Neither calculated nor measured, every value below is a machine-learned model's estimate of what the named method would find. Some random noise has been added.

ML-predicted HSE06 hybrid DFT puts the binding energy (positive if they attract) (between neutral defects) for the Se-Cu pair (Se(Te)–Cu(i)) in ZnTe at about 0.4 eV.
Checked the ML-predicted HSE06 hybrid DFT E_bind (positive means attraction) for neutral pair from neutral constituents for Si on Se's site next to interstitial O in 2H-WSe2 (P63/mmc) and got about 2.3 eV.
When an interstitial copper atom at the interface between BaGe and Si(001) (remark: an idealized interface) is treated with ML-predicted r2SCAN meta-GGA, the dopant segregation energy (positive if the dopant prefers the semiconductor interior to every interface site) is -1.36 eV.
We consider the hafnium interstitial at an interface site in the Pb (fcc)/Si(001) stack (remark: an idealized interface), for which the ML-predicted r2SCAN meta-GGA dopant segregation energy (positive if the dopant prefers the semiconductor interior to every interface site) is -1.6 eV.
Property: binding energy E_b (positive means attraction) for neutral defects; system: a vacancy of As next to interstitial Cl in zinc-blende AlAs (F-43m); ML-predicted HSE06 hybrid DFT value: 5.0 eV.
Estimated binding energy (positive if they attract) (between neutral defects) for Ni on Ga's site next to Sn on In's site in CuAu-I ordered InGaAs2 (P-4m2, an ordered alloy) (ML-predicted HSE06 hybrid DFT): 0.0 eV.
Applied to a Cl$_{Te}$-Pt$_{i}$ pair in cubic ZnTe, ML-predicted HSE06 hybrid DFT gives the binding energy (positive if they attract) (between neutral defects) as 0.35 eV.
What does ML-predicted r2SCAN meta-GGA give for the interfacial segregation energy of the Ag_i defect at the interface of Si(001) with an overlayer of RhGe (remark: an idealized interface)? -1.90 eV.
For a single nickel interstitial added to a single P4V defect in diamond cubic Si (Fd-3m), the incremental binding energy (separate cluster and interstitial minus the combined complex, all neutral) at the ML-predicted HSE06 hybrid DFT level of theory is 2.9 eV.
Turning to arsenic at the carbon position paired with fluorine at the carbon position (As_C–F_C) in 3C-silicon carbide (F-43m), the ML-predicted HSE06 hybrid DFT Eb for neutral defects (> 0 is attractive) amounts to about 1.38 eV.
If you need the binding energy E$_{b}$ (energy released on pairing) for neutral defects for an Al interstitial defect complexed with Zn at the Si position in zinc-blende Si$_{0.5}$Ge$_{0.5}$ (chemically ordered alloy), ML-predicted HSE06 hybrid DFT gives about 2.54 eV.
Property: relaxed separation work (lower of the values for leaving the impurity on the film or on the substrate); system: Sn(100) on W-terminated CuAl2-type W2B(001) with a sheet density of 1.3e15 sulfur atoms per cm² trapped beneath the film (remark: this method has passed no lab check, and failed one on pairs that react); ML-predicted r2SCAN+rVV10 value: 0.51 J m-2.
Result for Ca on Si's site next to La on Ge's site in zinc-blende SiGe (F-43m, an ordered alloy), ML-predicted HSE06 hybrid DFT level, Eb (neutral pair from neutral constituents, positive if bound): 2.56 eV.
If you need the segregation energy (negative when the best interface site is more stable than a site inside the semiconductor) for the B_i defect at an interface site in the Nb3Ge/Ge(110) stack (remark: an idealized interface), ML-predicted r2SCAN meta-GGA gives -3.8 eV.
